{"formula": "Ti12V3Sb4Au11", "sg": "F-43m", "xc": "ML-r²SCAN", "estimated band-gap energy [eV]": 0.00}
{"formula": "CoSnP2", "sg": "P2/c", "xc": "ML-r²SCAN", "estimated band-gap energy [eV]": 0.00}
{"formula": "Ca4Ta4Nb2Cd2O21", "sg": "P2/c", "xc": "ML-r²SCAN", "estimated band-gap energy [eV]": 3.80}
{"formula": "Sr2La2Y2Zr2Rh5", "sg": "I2_13", "xc": "ML-r²SCAN", "estimated band-gap energy [eV]": 0.00}